Values estimated by a neural network for materials that may not exist (not first-principles results)

With ML-r2SCAN+rVV10, we obtain for a Na<sub>2</sub>PtO<sub>2</sub>(001)/SrTiO<sub>3</sub>(110) stack (remark: this method failed a lab check) a separation work of 0.64 J/m2.
With ML-r2SCAN+rVV10, we obtain for a Pd<sub>2</sub>Si(10-10)/NdZn(110) stack (remark: this method failed a lab check) a separation work of 3.00 J/m2.